Machine-learning estimates, not calculations

VIr$_{3}$(111) (Pm$\bar{3}$m)/HfIr$_{3}$(100) (Pm$\bar{3}$m) stack
functional: ML-estimated r2SCAN+rVV10
work of separation: 5.5 J/m^2